Estimated by a model fitted to DFT

The Ga-N pair (Ga$_{\mathrm{Si}}$–N$_{\mathrm{i}}$) in 4H-SiC in P6$_{3}$mc was studied in estimated HSE06, where its binding energy (positive if they attract) (Ga_Si(-1) + N_i(+1) → Ga_Si–N_i(0)) equals 0.85 eV.
Mg on Hf's site next to interstitial Mn in HfO2 in Pca21 was studied in estimated HSE06, where its binding energy (positive if they attract) (Mg_Hf(-2) + Mn_i(+4) → Mg_Hf–Mn_i(+2)) equals 2.8 eV.